Estimates from a network trained on simulations for possibly hypothetical materials (not simulated directly):

When a (100) slab of AlKO$_{2}$ in Pna2$_{1}$ is calculated with an ML model of the study of adsorption in HSE06+D4 (starting from r²SCAN's structures), the H adsorption energy (HSE06+D4) is -0.3 eV.
When a (010) slab of Ti$_{2}$SiO$_{6}$ in P2 is calculated with ML-RPBE, the chlorine adsorption energy calculated with the RPBE functional is 0.8 eV.
We ran an ML model of the study of adsorption in HSE06+D4 (starting from r²SCAN's structures) on a (010) slab of FeLiSiO$_{4}$ in Pc and found that its adsorption energy E$_{ads}$ of OH calculated using HSE06 with the D4 dispersion correction is 1.4 eV.
We ran ML-RPBE on a (105) slab of ZrMg$_{2}$Sc$_{2}$ in I4/mmm and found that its RPBE adsorption energy of CO is -2.5 eV.
We ran an ML model of the study of adsorption in HSE06+D4 (starting from r²SCAN's structures) on a (100) slab of PtAu$_{2}$ in Pbcn and found that its adsorption energy E$_{ads}$ of CO calculated using HSE06 with the D4 dispersion correction is -1.3 eV.
When a (111) slab of Be in Fm$\bar{3}$m is calculated with ML-RPBE, the carbon adsorption energy calculated with the RPBE functional is 2.7 eV.
When a (001) slab of Tb$_{2}$GeSe$_{4}$ in P2/m is calculated with ML-RPBE, the hydrogen adsorption energy calculated with the RPBE functional is 1.1 eV.
We ran ML-RPBE on a (110) slab of Rh$_{5}$Sn$_{2}$Co$_{3}$In$_{3}$Sc$_{6}$ in Pm and found that its hydrogen adsorption energy calculated with the RPBE functional is -0.7 eV.
When a (21$\bar{3}$0) slab of W$_{3}$VC$_{4}$ in P6$_{3}$mc is calculated with ML-r2SCAN, the E$_{ad}$ of H using r²SCAN is -1.0 eV.
We ran ML-RPBE on the (001) surface of Al6Zn12Ga2Cu15Ni5 in Pm and found that its hydrogen adsorption energy calculated with the RPBE functional is 0.0 eV.
We ran ML-r2SCAN on the (11-1) surface of RhPtSn2 in P21/m and found that its E$_{ad}$ of F using r²SCAN is -0.5 eV.
When a (110) slab of PbZn$_{10}$O$_{10}$ in P2$_{1}$/c is calculated with an ML model of the study of adsorption in HSE06+D4 (starting from r²SCAN's structures), the adsorption energy E$_{ads}$ of OH calculated using HSE06 with the D4 dispersion correction is 0.9 eV.